Learned estimates of DFT results for known or invented materials.

ML-r²SCAN run on Ag2Ta4Y (Cmmm, orthorhombic) finished: lowest unscreened intraband plasma energy over electric-field directions = 2.88 eV
ML-r²SCAN run on Ti4SiC2 (Cmcm, orthorhombic) finished: lowest unscreened intraband plasma energy over electric-field directions = 2.57 eV
ML-r²SCAN run on Ga12PdNd2 (P4/nbm, tetragonal) finished: lowest unscreened intraband plasma energy over electric-field directions = 2.39 eV
ML-r²SCAN run on Ga8Zn3Al2 (C2/m, monoclinic) finished: lowest unscreened intraband plasma energy over electric-field directions = 5.22 eV